Machine-learning estimates, not calculations

formula & system & method & binding energy for neutral pair from neutral constituents (isolated defects minus complex) [eV] \\
\hline
4H-carborundum & complex of Ti substituting for C and a C interstitial & estimated HSE06 hybrid DFT & 1.3 \\